ML estimates for known or invented materials (not calculations).

According to ML-DFT (r2SCAN), the (110) surface of ZrO2 (I4/mmm) has an ionization potential (IP) of 6.75 eV. According to ML-DFT (r2SCAN), a (110)-oriented surface of ZrMgN2 (Pna21) has an ionization potential (IP) of 3.85 eV. At the ML-r2SCAN+U level, the (001) surface of HfSn9O20 (C2/m) shows an ionization potential (IP) of 7.43 eV. At the ML-r2SCAN+rVV10 level, a (1-11)-oriented surface of Ag3In2Na6As3P2 (P1) shows an ionization potential (IP) of 3.80 eV. According to ML-DFT (r2SCAN), a (101)-oriented surface of NdO2H (P21/m) (remark: 4f levels left out) has an ionization potential (IP) of 5.39 eV. At the ML-DFT (r2SCAN) level, a (01-12)-oriented surface of hexagonal perovskite Ta4Ba5O15 shows an ionization potential (IP) of 5.56 eV. According to ML-r2SCAN+U, the (100) surface of MgMo2H4 (Fd-3m) has an ionization potential (IP) of 4.49 eV. According to ML-DFT (r2SCAN), the (201) surface of SrScAlTiO6 (P21) has an ionization potential (IP) of 6.10 eV. According to ML-r2SCAN+U+rVV10, a (10-10)-oriented surface of Rb2SeO3 (P321) has an ionization potential (IP) of 4.69 eV. According to ML-DFT (r2SCAN), the (101) surface of ScF2 (P21/c) has an ionization potential (IP) of 3.49 eV. According to ML-DFT (r2SCAN), a (110)-oriented surface of ZnMg2Cl6 (P42/mnm) has an ionization potential (IP) of 7.92 eV. At the ML-DFT (r2SCAN) level, a (211)-oriented surface of ZnFrI2Cl (P4/mmm) shows an ionization potential (IP) of 6.15 eV. At the ML-DFT (r2SCAN) level, a (110)-oriented surface of BaZn2Ge3O9 (P4/mmm) shows an ionization potential (IP) of 6.54 eV. According to ML-DFT (r2SCAN), the (114) surface of Fe3InN4 (P-4m2) has an ionization potential (IP) of 4.52 eV. According to ML-DFT (r2SCAN), a (02-21)-oriented surface of VZnCuO4 (R3) has an ionization potential (IP) of 5.51 eV. According to ML-DFT (r2SCAN), the (110) surface of CaAcMo2O8 (I-4) has an ionization potential (IP) of 4.08 eV.